Machine-learning estimates, not calculations

Task: estimate the ML-HSE06 result for the vacancy–Be complex (V(O)–Be(i)) in m-hafnium dioxide (remark: shallow levels aren't counted).
Answer: trap level Et − Ev (2+/0) 4.48 eV